ML-DFT-r2SCAN predicts that amorphous Fe–Co–B (36 at.% Fe, 30 at.% Co and 34 at.% B) (remark: a learned potential made the glass) has an energy of formation from the elements of -0.04 eV per atom.
ML-DFT-r2SCAN predicts that Ba2AgGa4Ge3 [P-4m2] has a predicted VBM–CBM gap of 0.00 eV.
ML-DFT-r2SCAN gives orthorhombic Nb4Ru3Zn [Pmmm] a plasma energy ħω_p of 4.23 eV.
ML-r2SCAN+rVV10 gives amorphous Si0.36Y0.31B0.17Ge0.16Ox (remark: a learned potential made the glass) a mass density (ρ) of 3.59 g cm⁻³.
ML-DFT-r2SCAN predicts that orthorhombic AlCu6Si [Cmmm] has a predicted VBM–CBM gap of 0.00 eV.
ML-r2SCAN+rVV10 gives amorphous ZnHfGaOx (Zn:Hf:Ga = 76:17:7) (remark: a learned potential made the glass) a mass density (ρ) of 6.41 g cm⁻³.
an ML model of a learned potential gives amorphous La55Si45 oxide a mass density (ρ) of 4.79 g cm⁻³.
ML-r2SCAN+rVV10 with HSE06 band edges predicts that the hexagonal MoTe2 (0001)/hexagonal CdSe (10-10) heterointerface has a valence band offset (film relative to the substrate) of 0.81 eV.
ML-r2SCAN+rVV10 predicts that monoclinic K2LiNp2S6 [C2/m] has a bulk modulus of 29.8 GPa.
ML-r2SCAN with HSE06 band edges gives Ta on GaN(000-1) (remark: this method failed a lab check) a φ_Bn of 0.70 eV.
an ML model of a dielectric-dependent hybrid with spin–orbit coupling predicts that PbSnO3/PbHf0.5Ti0.5O3 on CaZrO3(001) (remark: this method failed a lab check) has a conduction band offset (second layer relative to the first layer) of 0.44 eV.
an ML model of a dielectric-dependent hybrid with spin–orbit coupling predicts that a β-Al0.5Ga1.5O3/β-Al0.5In0.25Ga1.25O3 heterostructure grown on β-Al0.75Ga1.25O3(001) (remark: this method failed a lab check) has a valence band offset (first layer relative to the second layer) of -0.09 eV.